Estimates only: a machine-learned model predicted what each named method would give, and no value below is a calculation or measurement. Some random noise has been added.

The ML-estimated HSE06 result for the defect-pair binding energy (all species neutral, positive for attraction) of the Bi_O substitutional defect immediately neighbouring an interstitial Hf atom in ZrO2 is 2.6 eV.
With exchange and correlation described by ML-estimated HSE06, the defect-pair binding energy (all species neutral, positive for attraction) for Ag substituting for Si immediately neighbouring S substituting for O in hafnon, HfSiO4 is 1.92 eV.
Q: What is the ML-estimated HSE06 defect binding energy (pair and separate parts all uncharged, positive means bound) for a defect pair in β-Ga2O3 with C substituting for O next to the Li_i defect? A: 1.87 eV.
If you need the pair binding energy (neutral charge states, negative if unbound) for Cl at a site normally held by Sb directly beside the Ti_i defect in GaSb, ML-estimated HSE06 gives about 1.1 eV.
Q: What is the ML-estimated HSE06 neutral-pair binding energy (positive when the pair is more stable than its separate neutral parts) for a pair of adjacent defects in rhombohedral LaAlO3 comprising a single Mn interstitial and a single W atom replacing Al? A: 2.0 eV.
With ML-estimated HSE06, the binding energy (separated minus paired, all defects neutral) for Mo occupying one Zn site directly beside a single Pd interstitial in ZnTe is 0.8 eV.
